Machine-learning estimates, not calculations

{"compound": "Pm-3m PaIr3(111) on R3m NiS(10-11)", "method": "estimated r2SCAN+rVV10", "work of separation (WoS) [J m-2]": 2.97}